Compound; Symmetry; System; Method; Remark; Result
CaTa16Re6Sb4; P4/mmm; -; ML-r2SCAN+rVV10; -; predicted band-gap energy 0.0 eV
a-SiO₂/a-HfO₂ (oxide layer: 75% Al + 25% Rb); -; -; ML-r2SCAN; "a learned potential made the glass; this method failed a lab check; the HfO2 is largely crystalline"; ΔVt -0.57 V
tetragonal ordered Rb₀.₅K₀.₅LiTe; P4mm; -; ML-r2SCAN and HSE06; -; high-frequency relative permittivity 4.1
monoclinic Fe₃Cr₂Nb₃Si₇; C2/c; -; ML-r2SCAN; -; plasma frequency ωp 1.4 eV
monoclinic Rb₄H₂₄IBr₃N₈; C2/c; (001)-oriented surface; ML-r2SCAN; -; E_surf 0.1 J m⁻²
ML BiOCl/Pt₃Sn(111) interface; -; -; ML-r2SCAN+rVV10 with HSE06 band edges; this method failed a lab check; n-type barrier height 0.3 eV
PtS(101)/Ca₂Si(100) interface; -; -; ML-r2SCAN+rVV10 with HSE06 band edges; -; ΔEv (PtS relative to Ca₂Si) -0.6 eV
triclinic Li₃KGeO₄; P1̄; T/K = 300; ML-r2SCAN; -; isotopically pure κph 2.7 W/m-K
orthorhombic ordered Mg₀.₅Cd₀.₂₅Hg₀.₂₅Se₀.₂₅S₀.₇₅; Pmn2₁; nitrogen atom occupying a mercury lattice site, in the growth environment that most promotes this defect; ML-r2SCAN with HSE06 band edges; further charges may be stable; energy of defect formation with the Fermi level at the gap centre 3.7 eV
bilayer Sb2Se2S; -; -; ML-r2SCAN+rVV10; this method failed a lab check; work of separation W_sep 0.30 J m⁻²
orthorhombic K₃IrC₆N₆; Pbcn; -; ML-r2SCAN; -; ε∞ (r2SCAN) 2.3
trigonal LaSr₂F₇; P3m1; -; ML-r2SCAN; without LO-TO splitting; top zone-centre optical mode 418 1/cm
hexagonal AlNb₃C₂; P6₃/mmc; -; ML-r2SCAN, from the Fermi surface; -; direction-averaged plasma frequency 2.3 eV
tetragonal Fe₃VB₄; P4̄m2; (100)-oriented surface; ML-r2SCAN; -; E_surf 3.0 J m⁻²
rhombohedral Ba₉Na₃Sb₃W₂O₂₄; R3̄c; -; ML-r2SCAN; -; electron effective mass 2.6 m_0
orthorhombic TlAgI₄; Pnma; (110)-oriented surface; ML-r2SCAN+rVV10; -; E_surf 0.2 J m⁻²